Calculated results with some random noise added

Formula; Symmetry; System; Functional; Remark; Result
anatase (titanium(IV) oxide); -; complex formed by an aluminum-for-titanium substitution and a magnesium-for-titanium substitution (AlTi–MgTi); approximate HSE06; the host may rearrange around Al_Ti–Mg_Ti(0); transition level below conduction band (0/-3) 2.2 eV
4H-SiC; P63mc; C on Si's site next to interstitial C; approximate HSE06; -; transition level below conduction band (+2/+1) 1.29 eV
monoclinic HfO2; P21/c; S on O's site; approximate HSE06; "the host may rearrange around S_O(+6); S_O(+6) may not be converged"; transition level below conduction band (+6/+4) 4.49 eV
α-Al2O3; R-3c; N on O's site next to a vacancy of O; approximate HSE06; -; transition level below conduction band (+4/+3) 7.85 eV
molybdenite (moly disulfide); #194; complex formed by a fluorine-for-sulfur substitution and a nitrogen-for-sulfur substitution (FS–NS); approximate HSE06; -; transition level below conduction band (0/-1) 0.46 eV
monoclinic ZrO2; P21/c; Ca on Zr's site next to Cl on O's site; approximate HSE06; "the host may rearrange around Ca_Zr–Cl_O(+2); a lower state of Ca_Zr–Cl_O(+2) may be missing; the host may rearrange around Ca_Zr–Cl_O(+1)"; transition level below conduction band (+2/+1) 4.5 eV